orthorhombic Pd3Te2(110)/cubic InP(111)B stack, coincidence cell 3 by ML-r2SCAN+rVV10 (remark: this method failed a lab check) → work of separation per unit area 1.7 J/m^2
orthorhombic YGe(001)/tetragonal Cu2ZnGeSe4(001) stack by ML-r2SCAN+rVV10 (remark: this method failed a lab check) → work of separation per unit area 1.4 J/m^2
orthorhombic PtSi(011)/orthorhombic InS(010) stack by ML-r2SCAN+rVV10 (remark: this method failed a lab check) → work of separation per unit area 1.5 J/m^2
α2-Ti3Al(0001)/CsCl-type PrHg(110) stack by ML-r2SCAN+rVV10 (remark: this method failed a lab check) → work of separation per unit area 2.6 J/m^2
tetragonal Ti5Se4(100)/cubic YSe(100) stack by ML-r2SCAN+rVV10 (remark: this method failed a lab check) → work of separation per unit area 0.7 J/m^2
Pnma Pt3Ge2(001) on P63/mmc AgCoO2(10-10) by ML-r2SCAN+rVV10 (remark: this method failed a lab check) → work of separation per unit area 1.5 J/m^2
cubic TiW(110) [bcc (110)]/cubic Dy2O3(110) stack by ML-r2SCAN+rVV10 (remark: this method failed a lab check) → work of separation per unit area 1.9 J/m^2
fcc Cu(100)/body-centered tetragonal In(110) stack by ML-r2SCAN+rVV10 (remark: this method failed a lab check) → work of separation per unit area 2.2 J/m^2